Machine-learning estimates, not calculations

Q: What does surrogate r2SCAN+rVV10 give for Cu$_6$Sn$_5$(100) (C2/c) covered by La(111) (Fm$\bar{3}$m)?
A: The work of interfacial separation is 2.3 J/m².

Q: What does surrogate r2SCAN+rVV10 give for Pb$_2$OClF(001) (Cmme) covered by PdCoO$_2$(01$\bar{1}$2) (R$\bar{3}$m) (remark: this method failed a lab check: work of separation)?
A: The work of interfacial separation is 0.94 J/m².

Q: What does surrogate r2SCAN+rVV10 give for Ba$_3$V$_2$O$_8$(0001) (R$\bar{3}$m) covered by BaMoO$_3$(111) (Pm$\bar{3}$m) (remark: this method failed a lab check: work of separation)?
A: The work of interfacial separation is 2.42 J/m².

Q: What does surrogate r2SCAN+rVV10 give for NiSi(011) (Pnma) covered by Mn$_2$Au(001) (I4/mmm)?
A: The work of interfacial separation is 3.3 J/m².